Machine-learning estimates, not calculations

According to ML-predicted r2SCAN+rVV10, tetragonal Hf₂Ge(101)/cubic TiN(100) has a work per unit area to separate the interface into two free surfaces of 1.7 J m-2.
According to ML-predicted r2SCAN+rVV10, cubic BaF₂(110)/tetragonal HgI₂(001) has a work per unit area to separate the interface into two free surfaces of 0.2 J m-2.
At the ML-predicted r2SCAN+rVV10 level, β-W(110)/pyrite-type PdAs₂(110) shows a work per unit area to separate the interface into two free surfaces of 3.8 J m-2.
According to ML-predicted r2SCAN+rVV10, rock-salt KH(100)/orthorhombic AgCuS(010) has a work per unit area to separate the interface into two free surfaces of 0.3 J m-2.
According to ML-predicted r2SCAN+rVV10, trigonal CaCd₂As₂(0001)/rhombohedral NiTiO₃(0001) has a work per unit area to separate the interface into two free surfaces of 1.2 J m-2.
According to ML-predicted r2SCAN+rVV10, Au(001) on Nb-ended NbB2(0001) (aluminium diboride structure) (remark: this method has passed no lab check, and failed one on pairs that react) has a reversible work per unit area to separate the interface into two free surfaces of 4.3 J m-2.
According to ML-predicted r2SCAN+rVV10, cubic SrMg(100)/hexagonal Cr₂AlC(101̄0) has a work per unit area to separate the interface into two free surfaces of 1.9 J m-2.